{"compound": "PdV4W", "space_group": "F-43m", "method": "ML-r2SCAN", "reflectance (dip in reflectance) [%]": 56.3}
{"compound": "ErScSn", "space_group": "I4/mmm", "method": "ML-r2SCAN", "reflectance (dip in reflectance) [%]": 39.5}
{"compound": "BaSe6Ta3", "space_group": "P6_3/mcm", "method": "ML-r2SCAN", "reflectance (dip in reflectance) [%]": 27.9}
{"compound": "Ga3N2Sb2Sc", "space_group": "R-3m", "method": "ML-r2SCAN", "reflectance (dip in reflectance) [%]": 35.8}
{"compound": "Hf2MnSi2Pd4Rh4", "space_group": "P-3m1", "method": "ML-r2SCAN", "reflectance (dip in reflectance) [%]": 46.8}
{"compound": "Mo3Pd8SiTaV4", "space_group": "Cmm2", "method": "ML-r2SCAN", "reflectance (dip in reflectance) [%]": 57.2}
{"compound": "Co2Cu2Ti", "space_group": "Immm", "method": "ML-r2SCAN", "reflectance (dip in reflectance) [%]": 54.7}
{"compound": "Au4Cu12La12MoNi3", "space_group": "Cm", "method": "ML-r2SCAN", "reflectance (dip in reflectance) [%]": 49.0}
{"compound": "Al2CCaSi", "space_group": "Cmcm", "method": "ML-r2SCAN", "reflectance (dip in reflectance) [%]": 40.2}
{"compound": "AlCuPdPt", "space_group": "I-4m2", "method": "ML-r2SCAN", "reflectance (dip in reflectance) [%]": 50.4}
{"compound": "Mg4Ni3Sc4Zn11", "space_group": "I4_1/amd", "method": "ML-r2SCAN", "reflectance (dip in reflectance) [%]": 53.9}
{"compound": "Ag3Bi2Zn", "space_group": "P-3m1", "method": "ML-r2SCAN", "reflectance (dip in reflectance) [%]": 63.5}